Mg2ZrO4 [P4122], Zr migration by the vacancy mechanism, charge: 2, path: the easiest
functional: ML-r2SCAN+U on a learned potential's paths
migration barrier: 2.32 eV